These calculated values have been blurred a little, so none is exact

| Formula | Space group | Case | Theory | Remark | Result |
|---|---|---|---|---|---|
| cubic scandium oxide | Ia-3, #206 | oxygen divacancy (VO–VO) | approximate HSE06 hybrid DFT | - | (0/-1) thermodynamic transition level above the valence band edge 5.52 eV |
| zinc-blende gallium arsenide | F-43m, #216 | In-O pair (InGa–OAs) | approximate HSE06 hybrid DFT | - | (+1/-1) thermodynamic transition level above the valence band edge 0.73 eV |
| baddeleyite (zirconia) | - | C-Ga pair (CO–GaZr) | approximate HSE06 hybrid DFT | - | (+3/+2) thermodynamic transition level above the valence band edge 2.96 eV |
| hafnium oxide | Pca21, #29 | C-Mg pair (CO–MgHf) | approximate HSE06 hybrid DFT | - | (+2/+1) thermodynamic transition level above the valence band edge 3.91 eV |
| wurtzite gallium nitride | - | Ca-F pair (Ca_Ga–F_i) | approximate HSE06 hybrid DFT | Ca_Ga–F_i(0) can rearrange into a lower defect; Ca_Ga–F_i can rearrange into a lower defect | (0/-1) thermodynamic transition level above the valence band edge 0.94 eV |
| θ-alumina | - | Hf-N pair (HfAl–NO) | approximate HSE06 hybrid DFT | - | (-1/-2) thermodynamic transition level above the valence band edge 6.53 eV |
| 4H-SiC | P63mc | Mg on Si's site next to vanadium (V, which isn't a vacancy) on Si's site | approximate HSE06 hybrid DFT | at or just beyond a band edge in HSE06 | (-2/-3) thermodynamic transition level above the valence band edge 3.91 eV |
| zinc-blende SiGe | F-43m, #216 | B-F pair (B_Ge–F_i), compositionally ordered alloy | approximate HSE06 hybrid DFT | B_Ge–F_i(0) can rearrange into a lower defect; B_Ge–F_i can rearrange into a lower defect | (0/-2) thermodynamic transition level above the valence band edge 1.17 eV |
| cubic Y2O3 | Ia-3 | Ca on Y's site next to Si on Y's site | approximate HSE06 hybrid DFT | - | (+1/0) thermodynamic transition level above the valence band edge 1.14 eV |
| rutile titanium dioxide | P42/mnm, #136 | Ga-Nb pair (GaTi–NbTi) | approximate HSE06 hybrid DFT | sensitive to the host's soft mode | (+1/0) thermodynamic transition level above the valence band edge -0.2 eV |
| beta-silicon nitride | - | nitrogen–silicon divacancy (VN–VSi) | approximate HSE06 hybrid DFT | - | (0/-1) thermodynamic transition level above the valence band edge 1.37 eV |
| β-gallium oxide | - | Ge-Mg pair (GeGa–MgGa) | approximate HSE06 hybrid DFT | - | (+1/0) thermodynamic transition level above the valence band edge 0.98 eV |
| wurtzite aluminum nitride | - | C-Li pair (CN–LiAl) | approximate HSE06 hybrid DFT | C_N–Li_Al(+4) can rearrange into a lower defect; C_N–Li_Al(+4) may not be converged; C_N–Li_Al(+3) can rearrange into a lower defect; C_N–Li_Al can rearrange into a lower defect | (+4/+3) thermodynamic transition level above the valence band edge 1.23 eV |
| low quartz (silica) | - | Al-C pair (AlSi–CO) | approximate HSE06 hybrid DFT | Al_Si–C_O(+3) may not be converged | (+3/+1) thermodynamic transition level above the valence band edge 2.04 eV |
| HfSiO4 | I41/amd | F on O's site | approximate HSE06 hybrid DFT | the host may rearrange around F_O(-1) | (+1/-1) thermodynamic transition level above the valence band edge 5.43 eV |
| 2H-tungsten diselenide | - | N-vacancy pair (NSe–VSe) | approximate HSE06 hybrid DFT | - | (0/-1) thermodynamic transition level above the valence band edge 0.95 eV |